Approximate values from a learned model for real and hypothetical materials (not first-principles results).

ML-r2SCAN, against HSE06's band edges run on mullite-type Bi2Al4O9, Cd_Bi finished: distance of the deepest charge transition level from the closer band edge = 1.04 eV
ML-r²SCAN run on CuAu2F8 (P21/c), at 300 K finished: lattice thermal conductivity at a crystallite size of 100 nm = 1.40 W/m-K